amorphous Y0.38C0.32H0.19Ni0.11 (mass density 2.488 g cm⁻³) | ML-r2SCAN+rVV10 (remark: a learned potential made the glass) | formation energy -0.28 eV/atom
amorphous C64H28Si8 at 2.226 g/cm³ | ML-r2SCAN+rVV10 (remark: a learned potential made the glass) | formation energy 0.30 eV/atom
amorphous Ca90La10 oxynitride with 80% N | ML-r2SCAN+rVV10 (remark: a learned potential made the glass) | formation energy -1.30 eV/atom
amorphous Si48Y26Zr26 oxide | ML-r2SCAN+rVV10 (remark: a learned potential made the glass) | formation energy -3.38 eV/atom
melt-quenched amorphous Si50H28O22 (density 2.207 g/cm³) | ML-r2SCAN+rVV10 (remark: a learned potential made the glass) | formation energy -0.70 eV/atom
amorphous Te0.53Sb0.39Si0.08 | ML-r2SCAN+rVV10 (remark: a learned potential made the glass) | formation energy 0.03 eV/atom
amorphous Te0.41Se0.39P0.2 | ML-r2SCAN+rVV10 (remark: a learned potential made the glass) | formation energy 0.08 eV/atom
amorphous W71B19P10 | ML-r²SCAN (remark: a learned potential made the glass) | formation energy 0.13 eV/atom
amorphous In0.71Te0.16Sn0.13O1.65 | ML-r2SCAN+rVV10 (remark: a learned potential made the glass) | formation energy -1.74 eV/atom
amorphous Hf0.63S0.23Se0.14 | ML-r2SCAN+rVV10 (remark: a learned potential made the glass) | formation energy -0.99 eV/atom
amorphous Al0.7Si0.2Y0.1O1.6 | ML-r2SCAN+rVV10 (remark: a learned potential made the glass) | formation energy -3.23 eV/atom
amorphous Ti0.48Nb0.21Ge0.18Ta0.13O2.17 | ML-r2SCAN+rVV10 (remark: a learned potential made the glass) | formation energy -2.87 eV/atom
amorphous Ta77H23 at 1.936 g/cm³ | ML-r2SCAN+rVV10 (remark: a learned potential made the glass) | formation energy 0.08 eV/atom
amorphous Sn0.56Ta0.44O2.22 | ML-r2SCAN+rVV10 (remark: a learned potential made the glass) | formation energy -2.34 eV/atom
amorphous Ge0.52Se0.28Al0.2 | ML-r2SCAN+rVV10 (remark: a learned potential made the glass) | formation energy -0.30 eV/atom
amorphous Ge0.43In0.29Se0.28 | ML-r2SCAN+rVV10 (remark: a learned potential made the glass) | formation energy -0.16 eV/atom